The numbers that follow are not calculations or measurements: all are machine-learned estimates of what the specified method would give. Some random noise has been added.

For reference, the estimated HSE06 pair dissociation energy (energy needed to split the neutral pair into isolated neutral defects) for Mo at an interstitial site adjacent to one Ni atom in an interstitial position in silicon is 1.0 eV.
Based on estimated HSE06, the pair binding energy (energy of the isolated neutral defects minus that of the neutral pair) for substitutional S as a nearest neighbour of Zn occupying one Si site in Si (Fd-3m) is estimated at 2.6 eV.
Based on estimated HSE06, the full dissociation energy (cost of separating the cluster into a vacancy and individual dopants, all neutral) for the vacancy-dopant cluster SBe3V in germanium is estimated at about 4.3 eV.
For the binding energy (neutral pair relative to its separate neutral parts, positive if bound) for the Ru_i defect in the first coordination shell of a substitutional In atom in silicon, the estimated HSE06 value is 1.47 eV.
The predicted binding energy (drop in energy from two distant neutral defects to one neutral pair) for an extra Cu atom between lattice sites adjacent to one Al atom in an interstitial position in Si (Fd-3m), using estimated HSE06, is about 0.6 eV.
The estimated HSE06 functional places the total complex binding energy (summed formation energies of the neutral constituents minus that of the neutral cluster) for the dopant-decorated vacancy Se3NV in Ge (Fd-3m) at about 8.3 eV.
Based on estimated HSE06, the trap binding energy (last interstitial only, all species neutral, positive if trapped) for interstitial C bound to a vacancy with three C on neighbouring lattice sites in Si is estimated at 3.1 eV.
The trapping energy (energy released when the neutral cluster binds one more neutral interstitial) for an interstitial Na atom added to the vacancy-centred Al2V cluster in Si (Fd-3m), according to estimated HSE06, is about 1.62 eV.
